Surrogate-model predictions

[ML-r2SCAN+rVV10] orthorhombic Ti₃B₄(001)/trigonal Tm₂O₂S(0001) interface (remark: this method failed a lab check: work of separation): interface separation energy = 2.45 J/m²
[ML-r2SCAN+rVV10] rhombohedral NaInSe₂(101̄4)/cubic LiCl(100) interface: interface separation energy = 0.3 J/m²